tetragonal AlNbMn2(112) [I4/mmm, No. 139] was studied in ML-r2SCAN, where its work function φ equals 4.42 eV.

CaInCrS4 [Imma] was studied in ML-HSE06+D3, where its estimated VBM–CBM gap equals 2.49 eV.